However they are worded, all statements below give machine-learned estimates of the named method's results, not calculations or measurements. Some random noise has been added.

For the Na_i defect held at a vacant site bordered by one As in substitutional positions in diamond cubic Si (Fd$\bar{3}$m, cubic), the neutral-interstitial binding energy at the surrogate hybrid DFT (HSE06) level of theory is 2.04 eV.
Surrogate hybrid DFT (HSE06) | interstitial Al neighboring an O substitutional (Al_i–O_Si) in diamond cubic Si | association energy (energy cost of separating the pair) for neutral defects | about 3.7 eV
The surrogate hybrid DFT (HSE06) number for the complex binding energy (isolated defects minus complex) for neutral defects of P on Zn's site next to interstitial Mn in ZnTe (F-43m) is 2.58 eV.
Surrogate r²SCAN+rVV10 predicts the interfacial work of separation (both surfaces relaxed, impurity retained by the one that binds it more strongly) for Cu(001) on Ta-terminated TaB₂(0001) with 9.1e14 fluorine atoms per square centimetre where the two meet (remark: this method has passed no lab check, and failed one on pairs that react) to be 1.9 J/m^2.
